These calculated values have been blurred a little, so none is exact.

Checked the approximate r2SCAN dopant segregation energy (interface minus Ge bulk) for carbon occupying the germanium site at the interface of GaAs grown on (110)-oriented germanium (0.73·10¹⁴ at./cm²) and got about -0.21 eV.
When Ba on Hf's site next to C on O's site in monoclinic HfO2 (P21/c) (remark: the host may rearrange around Ba_Hf(0)) is treated with approximate HSE06, the binding energy Eb for neutral defects (energy released on pairing) is 5.33 eV.
[approximate r2SCAN] The binding energy of the solute-vacancy pair (positive when bound) for Re migration by the vacancy mechanism in Ag (Fm-3m, fcc, on Ag's site, paired with a vacancy of Ag) (remark: The lowest form has the vacancy as far from the guest as the definition allows, so they may repel, and be kept together only by the definition) is -0.03 eV.
In the case of C on Si's site next to Sn on Si's site in alpha-quartz SiO2 (P3221) (remark: the host may rearrange around C_Si–Sn_Si(-1)), the acceptor level (0/1-) above Ev from approximate PBE0 is 6.1 eV.
The value we adopt for the approximate r2SCAN energy barrier for migration along [0 1 0] of Mg migration by the interstitial mechanism in Al2O3 (C2/m, θ-phase, charge +2) is about 0.31 eV.
For Mg_Si-Ga_Si in alpha-quartz SiO2 (P3221), the acceptor level (0/1-) above Ev at the approximate HSE06 level of theory is about 2.78 eV.
We consider monolayer ZrS2 in contact with Cu (111), for which the approximate r²SCAN+rVV10 unrelaxed work of adhesion is 1.18 J/m2.
Modelling the Si0.5Ge0.5/Ge(001) heterojunction with an interfacial Ge or Si atom replaced by Tl (1.55·10¹⁴ at./cm²) (remark: the alloy is an ordered stand-in) with approximate r2SCAN, one finds that the dopant segregation energy (interface minus Ge bulk) is about 0.01 eV.
The approximate r²SCAN with HSE06 band edges Schottky barrier height for holes for the β-Ga2O3 (001)–Sr interface (remark: this method failed its lab check) is about 3.3 eV.
With the approximate r2SCAN functional, the energy relative to the main interface site (Ga site, third atomic layer of GaN) for interfacial Sn occupying Ga or In lattice sites in the In0.25Ga0.75N/GaN(0001) heterostructure (2.85·10¹⁴ at./cm²) works out to 0.14 eV.
Checked the approximate r2SCAN relative energy of the most stable configuration found at 4.29 Å separation (q = +2, closest pair set to zero) for Cl on O's site next to Si on Ga's site in beta-Ga2O3 (C2/m) and got about -0.69 eV.
The approximate r²SCAN+rVV10 with HSE06 band edges number for the valence band offset Ev(MoSTe) − Ev(WTeS) of the WTeS/MoSTe vdW heterojunction (remark: this method failed a lab check: barrier for holes) is 1.48 eV.
Evaluating the grain-boundary segregation free energy ΔG_seg for the Ru(Pt) alloy at 900 K with approximate r2SCAN gives -0.33 eV.
For the energy barrier for three-dimensional migration of diffusion of interstitial Ag in fluorite-type CaF2 (q = 0, unpaired electrons: 1), approximate r2SCAN yields 1.8 eV.
